Machine-learning estimates, not calculations

orthorhombic GdAlO3(001) with a rhombohedral Sb(01-15) overlayer / ML-estimated r2SCAN+rVV10 (remark: this method failed a lab check: work of separation) / work per unit area to separate the interface into two free surfaces 0.2 J/m2
hexagonal MoSe2(0001) with a hexagonal PrBr3(10-10) overlayer / ML-estimated r2SCAN+rVV10 / work per unit area to separate the interface into two free surfaces 0.2 J/m2
hexagonal NbN(10-10) with a tetragonal V3B2(110) overlayer / ML-estimated r2SCAN+rVV10 / work per unit area to separate the interface into two free surfaces 4.4 J/m2
tetragonal Ti2N(111) with a hexagonal Tm(0001) overlayer / ML-estimated r2SCAN+rVV10 / work per unit area to separate the interface into two free surfaces 3.3 J/m2
cubic CdS(110) with a 3R-CuCrO2(1-102) overlayer / ML-estimated r2SCAN+rVV10 / work per unit area to separate the interface into two free surfaces 0.7 J/m2
rhombohedral KLaTe2(10-14) with a cubic LaPb3(100) overlayer / ML-estimated r2SCAN+rVV10 (remark: this method failed a lab check: work of separation) / work per unit area to separate the interface into two free surfaces 1 J/m2
Pm-3m TmIn3(110) on Fd-3m TiW(110) [bcc (110)] / ML-estimated r2SCAN+rVV10 / work per unit area to separate the interface into two free surfaces 3 J/m2
Zr(0001) on Ti-ended PbTiO3(100) (tetragonal perovskite structure) / ML-estimated r2SCAN+rVV10 (remark: this method failed a lab check: a work of adhesion's change between two substrates) / reversible work per unit area to separate the interface into two free surfaces 3.2 J/m2
cubic CeO2(110) with a cubic perovskite KMgH3(110) overlayer / ML-estimated r2SCAN+rVV10 / work per unit area to separate the interface into two free surfaces 1 J/m2
Pm-3m NdB6(111) on Pnma Ca2Ge(100) / ML-estimated r2SCAN+rVV10 (remark: this method failed a lab check: work of separation) / work per unit area to separate the interface into two free surfaces 1 J/m2
cubic SrPd2(100) with a L12 Ni3Si(100) overlayer / ML-estimated r2SCAN+rVV10 / work per unit area to separate the interface into two free surfaces 3 J/m2
P63/mmc Pt2Si3(10-10) on P-3m1 Ag2F(01-11) / ML-estimated r2SCAN+rVV10 / work per unit area to separate the interface into two free surfaces 1.9 J/m2
Fm-3m CoSi2(110) on Pm-3m TbHg(110) / ML-estimated r2SCAN+rVV10 / work per unit area to separate the interface into two free surfaces 3 J/m2
hexagonal BaAgP(0001) with a cubic InSb(111)A overlayer / ML-estimated r2SCAN+rVV10 / work per unit area to separate the interface into two free surfaces 0.9 J/m2
Fm-3m Cu(111) on P63/mmc LiO(10-12) / ML-estimated r2SCAN+rVV10 (remark: this method failed a lab check: work of separation) / work per unit area to separate the interface into two free surfaces 1.5 J/m2
cubic ScAl3(110) with a hexagonal SrAg5(0001) overlayer / ML-estimated r2SCAN+rVV10 / work per unit area to separate the interface into two free surfaces 2.1 J/m2
A15 W(100) with a cubic Ta3Al2C(100) overlayer / ML-estimated r2SCAN+rVV10 / work per unit area to separate the interface into two free surfaces 5.6 J/m2
rhombohedral CrBr3(0001) with a hexagonal SrPd5(0001) overlayer / ML-estimated r2SCAN+rVV10 (remark: this method failed a lab check: work of separation) / work per unit area to separate the interface into two free surfaces 0.8 J/m2
t-ZrO2(001) with a rhombohedral HgIn(10-14) overlayer / ML-estimated r2SCAN+rVV10 (remark: this method failed a lab check: work of separation) / work per unit area to separate the interface into two free surfaces 0.5 J/m2
tetragonal Fe2B(001) with a cubic NbC(100) overlayer / ML-estimated r2SCAN+rVV10 / work per unit area to separate the interface into two free surfaces 3.8 J/m2
hexagonal ZrB2(0001) with a L12 TmIn3(100) overlayer / ML-estimated r2SCAN+rVV10 / work per unit area to separate the interface into two free surfaces 3.5 J/m2
P4/mmm TiAlN2(001) [rock salt (100)] on I4/mmm Pt2Si(101) / ML-estimated r2SCAN+rVV10 / work per unit area to separate the interface into two free surfaces 2.7 J/m2
tetragonal BaSrTi2O6(110) [perovskite (100)] with a cubic SrTiO3(100) overlayer / ML-estimated r2SCAN+rVV10 / work per unit area to separate the interface into two free surfaces 2.9 J/m2
Fm-3m Al(110) on P4/nmm ZrSiS(001) / ML-estimated r2SCAN+rVV10 / work per unit area to separate the interface into two free surfaces 0.8 J/m2
I41/amd ScPO4(110) on I41/amd ZrSiO4(110) / ML-estimated r2SCAN+rVV10 / work per unit area to separate the interface into two free surfaces 1.4 J/m2
pyrite-type PtAs2(100) with a cubic BaNbO3(100) overlayer / ML-estimated r2SCAN+rVV10 (remark: this method failed a lab check: work of separation) / work per unit area to separate the interface into two free surfaces 1.8 J/m2
cubic InSb(100) with a tetragonal WB(001) overlayer / ML-estimated r2SCAN+rVV10 (remark: this method failed a lab check: work of separation) / work per unit area to separate the interface into two free surfaces 1.6 J/m2
tetragonal PrOCl(001) with a tetragonal Ir3Si(001) overlayer / ML-estimated r2SCAN+rVV10 (remark: this method failed a lab check: work of separation) / work per unit area to separate the interface into two free surfaces 0.7 J/m2
tetragonal LaCuOS(101) with a tetragonal Ta2Si(101) overlayer / ML-estimated r2SCAN+rVV10 (remark: this method failed a lab check: work of separation) / work per unit area to separate the interface into two free surfaces 2.2 J/m2
R-3m As(0001) on P63/mmc NiSb(10-11) / ML-estimated r2SCAN+rVV10 / work per unit area to separate the interface into two free surfaces 1.2 J/m2
tetragonal Ba3SiO5(001) with an α-B6O(01-12) overlayer / ML-estimated r2SCAN+rVV10 / work per unit area to separate the interface into two free surfaces 1.7 J/m2
Im-3m Ta(100) on Fdd2 Ag2O3(010) / ML-estimated r2SCAN+rVV10 (remark: this method failed a lab check: work of separation) / work per unit area to separate the interface into two free surfaces 9.7 J/m2